Estimated by a model fitted to DFT

When an I4_1/amd Mo2N(101)/P6_3mc BeO(11-20) stack is calculated with surrogate r²SCAN+rVV10 (remark: this method failed a lab check: work of separation), the work of separation is 1.3 J/m².
We ran surrogate r²SCAN+rVV10 on P-6m2 MoP(10-11) on P63/mmc LiO(0001) (remark: this method failed a lab check: work of separation) and found that its work of separation is 0.9 J/m².
When Fm-3m PtSn2(111) on Im-3m W(100) is calculated with surrogate r²SCAN+rVV10, the work of separation is 2.9 J/m².
We ran surrogate r²SCAN+rVV10 on Pnma HfSi(210) on Cmcm InBr(010) (remark: this method failed a lab check: work of separation) and found that its work of separation is 0.7 J/m².
We ran surrogate r²SCAN+rVV10 on P63/mmc Zn(0001) on Pm-3m LaPb3(110) and found that its work of separation is 1.2 J/m².
When a P6_3/mmc ZrNi3(0001)/Fd-3m C(111) stack is calculated with surrogate r²SCAN+rVV10 (remark: this method failed a lab check: work of separation), the work of separation is 5 J/m².
We ran surrogate r²SCAN+rVV10 on a P-3c1 Mg4Ta2O9(0001)/P6_3/mmc MoSe2(0001) stack and found that its work of separation is 0.5 J/m².
When Sr(001) on Y-ended YB2(0001) (aluminium diboride structure) is calculated with surrogate r²SCAN+rVV10 (remark: this method has passed no lab check, and failed one on pairs that react), the work of separation is 1 J/m².
We ran surrogate r²SCAN+rVV10 on P63/mmc RhTe(10-10) on P-3m1 PdTe2(0001) and found that its work of separation is 0.5 J/m².
We ran surrogate r²SCAN+rVV10 on a P6_3/mmc Pt2B(0001)/Pbcn V2C(110) stack and found that its work of separation is 4.7 J/m².
We ran surrogate r²SCAN+rVV10 on a Pm-3m Ca3BiN(110)/Pm-3m BaZrO3(110) stack and found that its work of separation is 0.7 J/m².
We ran surrogate r²SCAN+rVV10 on an Im-3m V(111)/Fm-3m Al(100) stack and found that its work of separation is 3.8 J/m².